Machine-learning estimates, not calculations

orthorhombic Hf3AlN(001) on hexagonal Pd2Si(0001) by ML-predicted r2SCAN+rVV10 → work per unit area to separate the interface into two free surfaces 3.7 J/m²
Imma BaAg2(011) on Pnma TiSi(210) by ML-predicted r2SCAN+rVV10 → work per unit area to separate the interface into two free surfaces 1.4 J/m²